# Neural-network predictions for real and hypothetical materials (not calculations)

KTaO$_{3}$/LaAl$_{0.25}$Sc$_{0.75}$O$_{3}$, strained to LaAl$_{0.25}$Sc$_{0.75}$O$_{3}$ (001) by an ML model of a dielectric-dependent hybrid with spin–orbit coupling (remark: this method failed a lab check) => valence band lineup (KTaO$_{3}$ measured from LaAl$_{0.25}$Sc$_{0.75}$O$_{3}$) -0.07 eV